## AlPd₃La₃ (Cmcm)
ML-DFT (r2SCAN) results
estimated band gap: 0.0 eV

## Ti₂CCl₂/1L-SnO
ML-r2SCAN+rVV10 with HSE06 band edges results
remark: this method failed a lab check
electron barrier: 2.6 eV

## Mg₃Hf₃Y₂Ge₄(001) surface (Pnma)
ML-DFT (r2SCAN) results
surface energy: 1.2 J/m2

## In₃Al₁₂Mn₂Li₁₅S₃₂ (P-1), temperature: 300 K
ML-DFT (r2SCAN) results
isotopically pure lattice thermal conductivity: 4 W/(m K)